Values estimated by a neural network

At the ML-DD-RSH-CAM level, a N_Se center in stannite-type InZn2CuSe4 (remark: further charges may be stable) shows a (0/−1) acceptor level above the valence band of 1.03 eV. According to ML-r²SCAN with HSE06 band edges, a N_O center in HfMg6O8 (Fm-3m) (remark: further charges may be stable) has a (0/−1) acceptor level above the valence band of 2.38 eV. At the ML-DD-RSH-CAM level, an O_H center in orthorhombic barium dihydride (remark: further charges may be stable) shows a (0/−1) acceptor level above the valence band of 3.53 eV. At the ML-HSE06 hybrid DFT level, a Li_Mg center in BiMgBa2Sb (Cmc21) (remark: further charges may be stable) shows a (0/−1) acceptor level above the valence band of 0.01 eV. According to ML-r²SCAN with HSE06 band edges, Ti vacancy in Li2TiSe3 (C2/m) (remark: further charges may be stable) has a (0/−1) acceptor level above the valence band of 0.42 eV. At the ML-DD-RSH-CAM level, a Li_Mg center in magnesium germanium nitride (I-42d) (remark: further charges may be stable) shows a (0/−1) acceptor level above the valence band of 1.49 eV. According to ML-HSE06 hybrid DFT, interstitial N in MgC2SN2O (C2/c) (remark: further charges may be stable) has a (0/−1) acceptor level above the valence band of 2.32 eV. According to ML-HSE06 hybrid DFT, Mg on In's site in CuMg2InS4 (I-42m) (remark: further charges may be stable) has a (0/−1) acceptor level above the valence band of 0.45 eV. According to ML-r²SCAN with HSE06 band edges, an Al_Si center in Ga2MgSiAs4 (I-42m) (remark: further charges may be stable) has a (0/−1) acceptor level above the valence band of 0.02 eV. According to ML-r²SCAN with HSE06 band edges, a C_N center in ReLiN2 (P63/mmc) (remark: further charges may be stable) has a (0/−1) acceptor level above the valence band of 0.07 eV. At the ML-HSE06 hybrid DFT level, a Sb_O center in iodosyl sulfate (C2/c) (remark: further charges may be stable) shows a (0/−1) acceptor level above the valence band of 1.76 eV. According to ML-HSE06 hybrid DFT, F on O's site in Cd2OSe (I-42d) (remark: further charges may be stable) has a (0/−1) acceptor level above the valence band of 1.30 eV. According to ML-r²SCAN+rVV10 with HSE06 band edges, a Cl_i center in AsSCl (P21/m) (remark: further charges may be stable) has a (0/−1) acceptor level above the valence band of 1.34 eV. According to ML-r²SCAN with HSE06 band edges, an As_Se center in zinc(II) selenide (F-43m) (remark: further charges may be stable) has a (0/−1) acceptor level above the valence band of 0.72 eV. At the ML-r²SCAN with HSE06 band edges level, a Zn_Al center in AlZnSiN3 (Cc) (remark: further charges may be stable) shows a (0/−1) acceptor level above the valence band of 1.00 eV. According to ML-HSE06 hybrid DFT, a Zr_Y center in y-YDS (remark: further charges may be stable) has a (0/−1) acceptor level above the valence band of 6.67 eV. At the ML-HSE06 hybrid DFT level, B on Ge's site in InTiGePSe6 (R3) (remark: further charges may be stable) shows a (0/−1) acceptor level above the valence band of 0.53 eV. At the ML-r²SCAN+rVV10 with HSE06 band edges level, a Mg_Al center in AlGa7Sb8 (F-43m) (remark: further charges may be stable) shows a (0/−1) acceptor level above the valence band of 0.01 eV. According to ML-r²SCAN with HSE06 band edges, an Al_Zr center in PZT 25/75 (I4mm) (remark: further charges may be stable) has a (0/−1) acceptor level above the valence band of 0.17 eV. At the ML-r²SCAN+rVV10 with HSE06 band edges level, a N_O center in C6H13O3PSe (Cc) (remark: further charges may be stable) shows a (0/−1) acceptor level above the valence band of 2.62 eV. According to ML-HSE06 hybrid DFT, a Li_Be center in Be2GeSiAs4 (I-4) (remark: further charges may be stable) has a (0/−1) acceptor level above the valence band of 0.03 eV. According to ML-r²SCAN with HSE06 band edges, a F_O center in TaRhSr4O8 (Cmmm) (remark: further charges may be stable) has a (0/−1) acceptor level above the valence band of 2.52 eV. According to ML-HSE06 hybrid DFT, a vanadium dopant on an aluminum site in aluminum trifluoride (R-3c) (remark: further charges may be stable) has a (0/−1) acceptor level above the valence band of 7.37 eV. According to ML-r²SCAN with HSE06 band edges, P on S's site in Hf2N2S (P-3m1) (remark: further charges may be stable) has a (0/−1) acceptor level above the valence band of 0.25 eV. At the ML-DD-RSH-CAM level, a V_O center in Ga2CaSiO6 (P21/c) (remark: further charges may be stable) shows a (0/−1) acceptor level above the valence band of 6.94 eV. According to ML-HSE06 hybrid DFT, a C_N center in AlCa3N3 (P21/c) (remark: further charges may be stable) has a (0/−1) acceptor level above the valence band of 1.62 eV. According to ML-PBE0, an As_O center in Y3O4Br (Cmcm) (remark: further charges may be stable) has a (0/−1) acceptor level above the valence band of 3.53 eV. At the ML-r²SCAN with HSE06 band edges level, an O_Br center in KZn2BO3Br2 (R32) (remark: further charges may be stable) shows a (0/−1) acceptor level above the valence band of 2.66 eV. According to ML-r²SCAN with HSE06 band edges, a Cu_Zn center in ZnHgS2 (Pmn21) (remark: further charges may be stable) has a (0/−1) acceptor level above the valence band of 0.61 eV. According to ML-r²SCAN with HSE06 band edges, a V_Bi center in La3BiSe6 (P21/m) (remark: further charges may be stable) has a (0/−1) acceptor level above the valence band of 0.45 eV. According to ML-HSE06 hybrid DFT, a S_Al center in Co3AlBe8Li4S16 (I-42d) (remark: further charges may be stable) has a (0/−1) acceptor level above the valence band of 1.50 eV. According to ML-r²SCAN+rVV10 with HSE06 band edges, a V_Sc center in GaScS3 (P-31m) (remark: further charges may be stable) has a (0/−1) acceptor level above the valence band of 0.92 eV.